Approximate values: calculated results with some random noise added.

Modelling the In-Al pair (In(Ge)–Al(Ge)) in Ge with approximate HSE, one finds that the transition level above valence band (0/-1) is about 0.49 eV.
Estimated transition level above valence band (+1/0) for the Li-Hf pair (Li(Al)–Hf(Al)) in AlN (approximate HSE): about 0.26 eV.
With approximate PBE0, the transition level above valence band (+1/0) for the Zn-S pair (Zn(Al)–S(N)) in AlN is 0.3 eV.
The approximate r²SCAN value of the transition level above valence band (+4/+2) for the vacancy-N pair (v(O)–N(O)) in argutite (GeO₂) (remark: N_O–v_O(+4) may not be converged) is about -0.61 eV.
For Mg on Hf's site next to N on O's site in HfO2 (Pca21) (remark: the host may rearrange around Mg_Hf–N_O(0)), the approximate HSE transition level above valence band (+2/0) is about 2.05 eV.
[approximate HSE] The transition level above valence band (0/-1) for the Zn-Zn pair (Zn(Al)–Zn(Al)) in AlN is 0.9 eV.
Entry for the O-Ge pair (O(N)–Ge(Si)) in beta-Si₃N₄ (remark: the host may rearrange around Ge_Si–O_N(-3); some electrons of Ge_Si–O_N(-3) may be the host's own): approximate HSE transition level above valence band (-1/-3) = about 5.60 eV.
Our approximate PBE0 estimate of the transition level above valence band (+1/0) for the N-Hf pair (Nᵢ–Hf(Al)) in AlN is 2.3 eV.
At the approximate PBE0 level, the transition level above valence band (+1/0) for the Ta-Al pair (Ta(Hf)–Al(Hf)) in monoclinic HfO₂ (P2₁/c) is 0.87 eV.
For N on Te's site next to a vacancy of Zn in ZnTe (F-43m) (remark: N_Te–v_Zn can rearrange into a lower defect), the transition level above valence band (-2/-3) expected from approximate r²SCAN is 0.8 eV.
This section concerns the F-Fe pair (Fᵢ–Fe(Ga)) in GaN (remark: Fe_Ga–F_i can rearrange into a lower defect), whose transition level above valence band (0/-1) in approximate HSE is about 1.3 eV.
For the vacancy-F pair (v(O)–F(O)) in cubic Sc₂O₃ (Ia-3), the transition level above valence band (+2/+1) expected from approximate HSE is 3.63 eV.
Evaluating the transition level above valence band (+3/+1) for La on Zr's site next to N on O's site in ZrSiO4 (I41/amd) (remark: La_Zr–N_O(+3) may not be converged; the host may rearrange around La_Zr–N_O(+3)) with approximate PBE0 gives about 1.52 eV.
At the approximate PBE0 level, the transition level above valence band (+1/0) for the F-F pair (Fᵢ–Fᵢ) in fluorite CaF₂ is 1.2 eV.
